Values estimated by a neural network for materials that may not exist (not calculations).

Calculations on the Ti5Sn3/ZnTe (110) interface with ML-r²SCAN yield an interface energy of 0.49 J/m².

With ML-r²SCAN, we obtain for Mn in Au at 550 K a free energy of segregation to grain boundaries of -0.05 eV.

With ML-r2SCAN with HSE06 band edges, we obtain for Ni2P on Ge(111) (remark: this method failed a lab check) an electron barrier of 0.63 eV.

With ML-r2SCAN+rVV10, we obtain for a monoclinic Zn5Cu6Ge2SbP27(101) slab (P21) a surface energy of 0.89 J/m2.

Calculations on the (201) facet of monoclinic strontium carbonate (SrCO3) (P21/m) with ML-r²SCAN yield a surface energy of 0.42 J/m2.

With ML-r²SCAN, we obtain for the ScRe2/SiGe (100) interface an interface energy of 0.29 J/m².

Calculations on monoclinic LiCO2H (Pm) with ML-r²SCAN yield an electronic permittivity of 2.24.

Calculations on rhombohedral TbTiC2 (R-3m) with ML-GGA-PBEsol yield a phonon-limited resistivity at 300 K of 19.9 μΩ cm.